Values estimated by a neural network for materials that may not exist (not simulated directly):

Crystal; Method; Remark; E_c − E_F at the interface [eV]
1L-antimonene in contact with Pb(111); ML-r²SCAN+rVV10 with HSE06 band edges; this method failed a lab check; 0.6
1L-MoSi2N4 in contact with IrO2(110); ML-r²SCAN+rVV10 with HSE06 band edges; this method failed a lab check; 1.6
monolayer PtSe2 on In(001); ML-r²SCAN+rVV10 with HSE06 band edges; this method failed a lab check; 0.7
monolayer MoS2 on Mg(10-10); ML-r²SCAN+rVV10 with HSE06 band edges; this method failed a lab check; 0.3